# ML estimates (not first-principles results)

We ran ML-r2SCAN+rVV10 on La2YZrAs4 [P2/m] and found that its ρ·λ is 27.5 ×10⁻¹⁶ Ω m².
When WCr4As4 [I4/m] is calculated with ML-r2SCAN, the ρ·λ is 31.9 ×10⁻¹⁶ Ω m².
We ran ML-r2SCAN+rVV10 on CrPtTe4 [C2/m] and found that its ρ·λ is 30.7 ×10⁻¹⁶ Ω m².
When Te6NbSb [Amm2] is calculated with ML-r2SCAN, the ρ·λ is 34.4 ×10⁻¹⁶ Ω m².
We ran ML-r2SCAN on Y3Pu4Mg2Pd5Au4 [P1] and found that its ρ·λ is 33.4 ×10⁻¹⁶ Ω m².
We ran ML-r2SCAN+rVV10 on In3P2 [P3m1] and found that its ρ·λ is 44.5 ×10⁻¹⁶ Ω m².
We ran ML-r2SCAN on Se2Pt2AsP [P4mm] and found that its ρ·λ is 21.9 ×10⁻¹⁶ Ω m².
When Y5Pt2Al4 [Pbam] is calculated with ML-r2SCAN, the ρ·λ is 23.9 ×10⁻¹⁶ Ω m².